| Crystal | Symmetry | Functional | Reflectance at 550 nm [%] |
|---|---|---|---|
| ScIn2Ag8Sn intermetallic | I4/mmm | ML-DFT (r2SCAN) | 66.4 |